Every entry in this file is a machine-learned estimate of what the listed functional would return, not a calculated or measured result. Some random noise has been added.

Question: For NiGe(210) (MnP structure) coated with Fe(110), with Cl at a coverage of 0.60 ML at the boundary (remark: this method has passed no lab check, and failed one on pairs that react), what is the impurity-modified work of separation in estimated r2SCAN+rVV10? Answer: 0.46 J/m².
The estimated r2SCAN data give the work of adhesion (energy per area to part the interface into relaxed surfaces, leaving the impurity where the energy is lower) for a layer of Re(0001) on a substrate of TiO2(101) (rutile structure) with S at 0.40 monolayer coverage sandwiched between them (remark: not checked against measurements) as 0.4 J/m².
Based on estimated r2SCAN, the relaxed film-substrate work of separation for a layer of Bi(0001) on a substrate of Pd2Si(0001) (Fe2P structure) with a sheet density of 4.2e14 O atoms per cm² sandwiched between them (remark: not checked against measurements) is estimated at 0.5 J/m².
The value we adopt for the estimated r2SCAN+rVV10 work of separation (relaxed separated slabs minus the joined interface, per unit area, with the impurity on its preferred side) of a film of Rh(001) on MgGa2O4(001) (spinel structure) with Zr impurities at 5.8e14 cm⁻² at the interface (remark: this method failed a lab check: a work of adhesion's change between two substrates) is about 2.2 J/m².
As for Sb(0001) bonded to SrF2(111) (fluorite structure) with H at an areal density of 13.1 nm^-2 in between (remark: this method failed a lab check: a work of adhesion's change between two substrates), the relaxed film-substrate work of separation with estimated r2SCAN+rVV10 comes out at 0.36 J/m².
For the relaxed adhesion energy (work per area to split the interface, minimized over which surface keeps the impurity) of Sn(100) in contact with TiSi2(001) (C49 structure) across an interface containing 6.3e14 atoms/cm² of C (remark: this method has passed no lab check, and failed one on pairs that react), estimated r2SCAN+rVV10 yields 0.5 J/m².
Estimated r2SCAN predicts the relaxed work of adhesion for Ni(001) bonded to RuO2(110) (rutile structure) with 2.6 atoms of Ti per square nanometre in between (remark: not checked against measurements) to be about 1.8 J/m².
Modelling an interface holding 1.2e15 atoms/cm² of H between Pt(111) and MgAl2O4(001) (spinel structure) (remark: this method failed a lab check: a work of adhesion's change between two substrates) with estimated r2SCAN+rVV10, one finds that the work of separation (relaxed, with the impurity staying on whichever surface gives the lower energy) is about 0.5 J/m².
At the estimated r2SCAN level, the work of separation for HfC(001) (rock salt structure) coated with Ta(110), with 1.0e15 N atoms per square centimetre at the boundary (remark: not checked against measurements) is 1.5 J/m².
With the estimated r2SCAN+rVV10 functional, the relaxed separation work (lower of the values for leaving the impurity on the film or on the substrate) for the Cu(001)/VSi-terminated V3Si(001) (A15 structure) interface with 13.8 atoms/nm² of O (remark: this method has passed no lab check, and failed one on pairs that react) works out to about 1.36 J/m².
Property: interfacial work of separation; system: a film of TiN(001) on B-terminated MgB2(0001) (aluminium diboride structure) with N impurities at 2.0e14 cm⁻² at the interface (remark: not checked against measurements); estimated r2SCAN value: 1.2 J/m².
The estimated r2SCAN prediction for the relaxed separation energy per unit area of Au(001) in contact with OsO2(110) (rutile structure) across an interface containing a sheet density of 1.1e15 O atoms per cm² (remark: not checked against measurements) is 0.3 J/m².
For W(110) deposited over an amount of O equivalent to 0.15 ML on Nb2O5(110) (B-type pentoxide structure) (remark: this method failed a lab check: a work of adhesion's change between two substrates), the separation energy per unit area (after relaxation, impurity kept on the side that minimizes the energy) at the estimated r2SCAN+rVV10 level of theory is 1.6 J/m².
